A fitted model's guesses for real and hypothetical materials (not calculations):

At the ML-r²SCAN with HSE06 band edges level, Ti2Ga on AlN(10-10) (remark: this method failed a lab check) shows an n-SBH of 2.3 eV.
According to ML-r²SCAN with HSE06 band edges, Zr3In deposited on 4H-SiC(000-1) (remark: this method failed a lab check) has an n-SBH of 1.0 eV.
According to ML-r²SCAN with HSE06 band edges, ScRu on InAlP2(001) (remark: this method failed a lab check) has an n-SBH of 0.9 eV.
At the ML-r²SCAN with HSE06 band edges level, VRh deposited on Si(001) (remark: this method failed a lab check) shows an n-SBH of 0.6 eV.
At the ML-r²SCAN with HSE06 band edges level, TiPdGe deposited on c-BN(001) (remark: this method failed a lab check) shows an n-SBH of 3.1 eV.
According to ML-r²SCAN with HSE06 band edges, YC2 deposited on O-terminated diamond(001) (remark: this method failed a lab check) has an n-SBH of 3.7 eV.
According to ML-r²SCAN with HSE06 band edges, TaPt3 on Si(110), with segregated Se (remark: this method failed a lab check) has an n-SBH of 0.4 eV.
According to ML-r²SCAN with HSE06 band edges, CoGa deposited on β-Ga2O3(100) (remark: this method failed a lab check) has an n-SBH of 0.4 eV.
According to ML-r²SCAN with HSE06 band edges, HfH2 on CdSe(0001) (remark: this method failed a lab check) has an n-SBH of -0.4 eV.
According to ML-r²SCAN with HSE06 band edges, PdSn4 deposited on InGaAs2(001) (remark: this method failed a lab check) has an n-SBH of 0.0 eV.
According to ML-r²SCAN with HSE06 band edges, ZrPd3 deposited on CdSe(000-1) (remark: this method failed a lab check) has an n-SBH of 0.2 eV.
According to ML-r²SCAN with HSE06 band edges, HfPt3 deposited on 4H-SiC(0001) (remark: this method failed a lab check) has an n-SBH of 1.7 eV.
At the ML-r²SCAN with HSE06 band edges level, Y2In deposited on InGaAs2(001) (remark: this method failed a lab check) shows an n-SBH of -0.4 eV.
According to ML-r²SCAN with HSE06 band edges, YIn3 deposited on InAlP2(001) (remark: this method failed a lab check) has an n-SBH of 0.8 eV.
According to ML-r²SCAN with HSE06 band edges, Ta2AlC deposited on α-Ga2O3(11-20) (remark: this method failed a lab check) has an n-SBH of 0.2 eV.
At the ML-r²SCAN with HSE06 band edges level, TiCu deposited on O-terminated diamond(110) (remark: this method failed a lab check) shows an n-SBH of 3.1 eV.
At the ML-r²SCAN with HSE06 band edges level, ScCu deposited on BP(001) (remark: this method failed a lab check) shows an n-SBH of 0.7 eV.
According to ML-r²SCAN with HSE06 band edges, ScRu deposited on GaAs(001) (remark: this method failed a lab check) has an n-SBH of 0.4 eV.
According to ML-r²SCAN with HSE06 band edges, InP3 on ZnO(10-10) (remark: this method failed a lab check) has an n-SBH of 0.0 eV.
At the ML-r²SCAN with HSE06 band edges level, Y2Au deposited on 3C-SiC(001) (remark: this method failed a lab check) shows an n-SBH of 0.4 eV.
According to ML-r²SCAN with HSE06 band edges, Ti2In5 deposited on Si(001), with Se segregation (remark: this method failed a lab check) has an n-SBH of 0.4 eV.
At the ML-r²SCAN with HSE06 band edges level, Ca5Au2 deposited on Si(001) (remark: this method failed a lab check) shows an n-SBH of 0.2 eV.
According to ML-r²SCAN with HSE06 band edges, Y2Au on ZnO(0001) (remark: this method failed a lab check) has an n-SBH of -0.2 eV.
According to ML-r²SCAN with HSE06 band edges, La5Si3 on GaN(000-1) (remark: this method failed a lab check) has an n-SBH of 1.0 eV.